compound  functional  remark  valence offset (film less substrate) [eV]
LiI(100) grown on YNiSb(110)  ML-r2SCAN+rVV10 with HSE06 band edges  -  -3.19
Sr2SnS4(010) grown on K2PtS2(013)  ML-r2SCAN+rVV10 with HSE06 band edges  -  -1.24
AgGaSe2(101) grown on CuGaS2(110)  ML-r2SCAN+rVV10 with HSE06 band edges  -  0.00
Fm-3m CsF(100) on Fm-3m KI(100)  ML-r2SCAN+rVV10 with HSE06 band edges  -  -2.15
Y2Si2O7(110) grown on TiS3(001)  ML-r2SCAN+rVV10 with HSE06 band edges  -  -1.58
ScPdSb(100) grown on Si(110), coincidence cell 2  ML-r2SCAN+rVV10 with HSE06 band edges  -  0.59
GdTaO4(001) grown on Ca2SnO4(010)  ML-r2SCAN+rVV10 with HSE06 band edges  4f levels left out  -0.15
Fm-3m BaF2(111) on P63/mmc GaSe(0001)  ML-r2SCAN+rVV10 with HSE06 band edges  -  -3.57
KPrTe2(10-14) grown on Ba2Bi2O5(100)  ML-r2SCAN+rVV10 with HSE06 band edges  4f levels left out  1.50
R-3m BaSiF6(11-20) on P63/mmc WSe2(0001)  ML-r2SCAN+rVV10 with HSE06 band edges  -  -5.27
SiC(110) (F-43m) grown on Te2O5(001)  ML-r2SCAN+rVV10 with HSE06 band edges  -  1.36
ZnSiO3(110) grown on MnF2(100)  ML-r2SCAN+rVV10 with HSE06 band edges  -  -1.35
tetragonal HfO2(001) grown on RbH(100)  ML-r2SCAN+rVV10 with HSE06 band edges  -  -3.32
SrGa2Te4(010) grown on rhombohedral Al2O3(11-23)  ML-r2SCAN+rVV10 with HSE06 band edges  -  2.83
Fm-3m Xe(110) on Fm-3m SrSe(100)  ML-r2SCAN+rVV10 with HSE06 band edges  -  -3.49
Cmc21 Ag5SbS4(110) on Cmcm DyCl3(001)  ML-r2SCAN+rVV10 with HSE06 band edges  4f levels left out  2.44
hexagonal CdS(11-20) grown on hexagonal ZnS(10-10) [4H polytype]  ML-r2SCAN+rVV10 with HSE06 band edges  -  -0.08
SrV2O6(001) grown on InGaO3(10-12)  ML-r2SCAN+rVV10 with HSE06 band edges  -  0.07
Fd-3m Gd2Sn2O7(110) on Cmc21 Mg2PN3(100)  ML-r2SCAN+rVV10 with HSE06 band edges  4f levels left out  -2.18
CdCN2(01-12) grown on SnO2(100)  ML-r2SCAN+rVV10 with HSE06 band edges  -  2.14
MgSe(100) grown on NdOBr(001)  ML-r2SCAN+rVV10 with HSE06 band edges  4f levels left out  2.46
P63mc CdBr2(0001) [4H polytype] on R-3m RbLuO2(10-14), fit 2  ML-r2SCAN+rVV10 with HSE06 band edges  -  -2.84
Ga2AsP(001) [zincblende (100)] grown on ZnSe(110)  ML-r2SCAN+rVV10 with HSE06 band edges  -  0.71
F-43m ZnS(100) on F-43m GaAs(111)A, fit 2  ML-r2SCAN+rVV10 with HSE06 band edges  -  -1.35